Estimates for ideal, clean interfaces

ML-predicted r2SCAN+rVV10 predicts that Ibam SiSe2(100) on Pnma SrZnO2(001) has a work of separation of 0.3 J/m².

ML-predicted r2SCAN+rVV10 predicts that hexagonal LaGa2(10-12) grown on trigonal CaMg2N2(0001) (remark: this method failed a lab check: work of separation) has a work of separation of 1.2 J/m².

ML-predicted r2SCAN+rVV10 gives hexagonal Co(0001) grown on tetragonal AgGaS2(110) (remark: this method failed a lab check: work of separation) a work of separation of 1.9 J/m².

ML-predicted r2SCAN+rVV10 gives cubic ThP(100) grown on tetragonal Hf2Ge(211) a work of separation of 2 J/m².

ML-predicted r2SCAN+rVV10 gives tetragonal HfH2(101) grown on monoclinic CaAl4O7(100) (remark: this method failed a lab check: work of separation) a work of separation of 0.9 J/m².

ML-predicted r2SCAN+rVV10 predicts that cubic K(100) grown on tetragonal LaCuOSe(100) (remark: this method failed a lab check: work of separation) has a work of separation of 0.6 J/m².

ML-predicted r2SCAN+rVV10 predicts that hexagonal PdTe(10-10) grown on cubic Ge(110) (remark: this method failed a lab check: work of separation) has a work of separation of 1.6 J/m².

ML-predicted r2SCAN+rVV10 predicts that cubic Bi2Ir2O7(100) grown on cubic MgAu(100) has a work of separation of 3.2 J/m².

ML-predicted r2SCAN+rVV10 gives cubic CoSi(110) grown on cubic Rb2Te(110) (remark: this method failed a lab check: work of separation) a work of separation of 0.7 J/m².

ML-predicted r2SCAN+rVV10 gives cubic Co2MnSi(111) grown on monoclinic PbTi3O7(001) (remark: this method failed a lab check: work of separation) a work of separation of 2.3 J/m².

ML-predicted r2SCAN+rVV10 gives tetragonal Pd4Se(100) grown on cubic TbMg(110) a work of separation of 3.8 J/m².

ML-predicted r2SCAN+rVV10 predicts that cubic Rh(100) grown on rhombohedral RbNdO2(10-14) (remark: this method failed a lab check: work of separation) has a work of separation of 1.3 J/m².

ML-predicted r2SCAN+rVV10 gives Fm-3m TaC(100) on F-43m AlSb(110) (remark: this method failed a lab check: work of separation) a work of separation of 0.9 J/m².

ML-predicted r2SCAN+rVV10 gives cubic Fe(100) grown on tetragonal ZnSb2O6(100) (remark: this method failed a lab check: work of separation) a work of separation of 2.7 J/m².

ML-predicted r2SCAN+rVV10 gives Fm-3m ThN(111) on Pm-3m LaZn(100) a work of separation of 2.3 J/m².

ML-predicted r2SCAN+rVV10 predicts that orthorhombic SrIn2O4(100) grown on rhombohedral RbTmO2(0001) has a work of separation of 1.1 J/m².

ML-predicted r2SCAN+rVV10 predicts that cubic Cs2TeBr6(100) grown on hexagonal GaN(11-20) has a work of separation of 0.3 J/m².

ML-predicted r2SCAN+rVV10 predicts that I41md NbP(001) on C2/c BiVO4(010) (remark: this method failed a lab check: work of separation) has a work of separation of 2.8 J/m².

ML-predicted r2SCAN+rVV10 gives tetragonal MoO2(100) grown on monoclinic CuAl(10-1) a work of separation of 2 J/m².

ML-predicted r2SCAN+rVV10 gives orthorhombic Ir2Si(100) grown on tetragonal CoPt(001) a work of separation of 5 J/m².

ML-predicted r2SCAN+rVV10 gives the Pd2Si(11−21) (Fe2P structure)–Au(111) interface (remark: this method has passed no lab check, and failed one on pairs that react) a work of separation of 2.3 J/m².

ML-predicted r2SCAN+rVV10 predicts that cubic HfW2(111) grown on cubic CaTe(100) (remark: this method failed a lab check: work of separation) has a work of separation of 1.6 J/m².

ML-predicted r2SCAN+rVV10 predicts that cubic SrHg(100) grown on hexagonal Ti(0001) has a work of separation of 2.5 J/m².

ML-predicted r2SCAN+rVV10 predicts that orthorhombic SrSn(010) grown on orthorhombic TaNi3(100) has a work of separation of 1.9 J/m².